Surrogate-model predictions

crystal  theory  remark  work of separation [J/m²]
cubic YbIn(100) on a tetragonal BaZrN2(001) substrate  ML-estimated r²SCAN+rVV10  this method failed a lab check: work of separation  1.07
Fm-3m PtIn2(111) on Pm-3m TbMg(100)  ML-estimated r²SCAN+rVV10  -  2.57